Compound  Space group  System  Theory  Remark  Formation energy (charge +1, Fermi level at VBM) [eV]
hexagonal GaSb  P6$_3$mc  substitutional vanadium impurity at the gallium site, growth conditions giving the lowest defect formation energy  ML-r²SCAN+rVV10 with HSE06 band edges  further charges may be stable  1.83
hexagonal Ba$_3$(BO$_3$)As  P6$_3$/mmc  substitutional silicon impurity at the boron site (SiB), growth conditions giving the lowest defect formation energy  ML-r²SCAN with HSE06 band edges  further charges may be stable  1.01